Surrogate-model predictions

When chlorine on the carbon site paired with interstitial chromium in 3C-SiC is calculated with ML-estimated HSE06 (remark: shallow levels aren't counted), the transition level for +5/+4 relative to the VBM is 0.01 eV.
We ran estimated HSE06 on the Ge_Si-Y_Si complex in zircon-type HfSiO4 and found that its equilibrium binding energy at the valence band's top is -0.08 eV.